Estimated by a model fitted to DFT

At the estimated HSE06 level, the C_Ga-Ni_i complex in wurtzite GaN (remark: shallow levels aren't counted) shows a ε(+1/0) above the valence band maximum of 3.05 eV.
According to ML-HSE06, Ta at a Hf site beside a C atom occupying a Hf site in o-HfO2 (space group Pca21) (remark: shallow levels aren't counted) has a -5/-7 ionization level above the VBM of 5.81 eV.